Estimated by a model fitted to DFT

We ran ML-predicted r2SCAN+rVV10 on tetragonal BaTiO<sub>3</sub>(100) covered by cubic ScSb(100) (remark: this method failed a lab check: work of separation) and found that its ideal work of separation is 1.6 J/m².
We ran ML-predicted r2SCAN+rVV10 on P4/mmm CuAu(110) on I4/mmm TiAl3(101) and found that its ideal work of separation is 3.3 J/m².
We ran ML-predicted r2SCAN+rVV10 on tetragonal BaSrTi<sub>2</sub>O<sub>6</sub>(110) [perovskite (100)] covered by cubic HoHg(100) (remark: this method failed a lab check: work of separation) and found that its ideal work of separation is 2.9 J/m².
When cubic Nb(111) covered by hexagonal AuSn(10-11) is calculated with ML-predicted r2SCAN+rVV10, the ideal work of separation is 3.4 J/m².
We ran ML-predicted r2SCAN+rVV10 on Cmce Ga(100) on Pnma GeSe(100) (remark: this method failed a lab check: work of separation) and found that its ideal work of separation is 0.6 J/m².
When trigonal La<sub>2</sub>O<sub>2</sub>Se(0001) covered by TiSi<sub>2</sub>(010) [Fddd] is calculated with ML-predicted r2SCAN+rVV10 (remark: this method failed a lab check: work of separation), the ideal work of separation is 1.2 J/m².
We ran ML-predicted r2SCAN+rVV10 on rhombohedral NaHoS<sub>2</sub>(10-14) covered by rhombohedral RbDyS<sub>2</sub>(10-11) and found that its ideal work of separation is 0.4 J/m².
We ran ML-predicted r2SCAN+rVV10 on orthorhombic Ba<sub>3</sub>P<sub>4</sub>(010) covered by tetragonal RbAlF<sub>4</sub>(100) and found that its ideal work of separation is 0.5 J/m².
When cubic DyNiSb(100) covered by cubic LaTe(100) is calculated with ML-predicted r2SCAN+rVV10 (remark: this method failed a lab check: work of separation), the ideal work of separation is 1.8 J/m².
We ran ML-predicted r2SCAN+rVV10 on orthorhombic CrB(111) covered by cubic MgPd(110) and found that its ideal work of separation is 2.8 J/m².
When Fd-3m Si(100) on Fm-3m KH(100) is calculated with ML-predicted r2SCAN+rVV10, the ideal work of separation is 1.3 J/m².
When Ca(001) on CaMoO<sub>4</sub>(001) (scheelite structure) is calculated with ML-predicted r2SCAN+rVV10 (remark: this method failed a lab check: a work of adhesion's change between two substrates), the ideal work of separation is 1.4 J/m².
When TiO<sub>2</sub>(100) [P4<sub>2</sub>/mnm] covered by cubic Ge(100) is calculated with ML-predicted r2SCAN+rVV10, the ideal work of separation is 0.8 J/m².
When orthorhombic FeP<sub>2</sub>(101) covered by monoclinic HfTe<sub>3</sub>(001) is calculated with ML-predicted r2SCAN+rVV10 (remark: this method failed a lab check: work of separation), the ideal work of separation is 0.9 J/m².
We ran ML-predicted r2SCAN+rVV10 on cubic ZnTe(100) covered by cubic TmAu(111) (remark: this method failed a lab check: work of separation) and found that its ideal work of separation is 1.8 J/m².
We ran ML-predicted r2SCAN+rVV10 on I4/mcm Zr2Ni(101) on I4/mmm Sm2O2Te(101) (remark: this method failed a lab check: work of separation) and found that its ideal work of separation is 2 J/m².
When hexagonal Ta<sub>5</sub>N<sub>6</sub>(0001) covered by cubic TiW(110) [bcc (110)] is calculated with ML-predicted r2SCAN+rVV10, the ideal work of separation is 2.7 J/m².
When Pm-3m ScPt3(110) on P63/mmc K3Bi(10-10) is calculated with ML-predicted r2SCAN+rVV10 (remark: this method failed a lab check: work of separation), the ideal work of separation is 1.5 J/m².
We ran ML-predicted r2SCAN+rVV10 on cubic Rb<sub>2</sub>O(110) covered by cubic BeS(110) and found that its ideal work of separation is 1.2 J/m².
When Pm-3m RuAl(110) on P4/mmm SrNb4O6(001) is calculated with ML-predicted r2SCAN+rVV10, the ideal work of separation is 1.7 J/m².
When cubic ScRh<sub>3</sub>(111) covered by tetragonal TiH<sub>2</sub>(101) is calculated with ML-predicted r2SCAN+rVV10, the ideal work of separation is 3.4 J/m².
We ran ML-predicted r2SCAN+rVV10 on Ni(001) on V<sub>2</sub>C(110) (ζ-Fe2N structure) (remark: this method has passed no lab check, and failed one on pairs that react) and found that its ideal work of separation is 4.6 J/m².
We ran ML-predicted r2SCAN+rVV10 on Sb(0001) on N-terminated Ti<sub>3</sub>AlN(111) (antiperovskite structure) (remark: this method has passed no lab check, and failed one on pairs that react) and found that its ideal work of separation is 0.8 J/m².
When tetragonal TlInSe<sub>2</sub>(110) covered by cubic NaF(100) is calculated with ML-predicted r2SCAN+rVV10, the ideal work of separation is 0.3 J/m².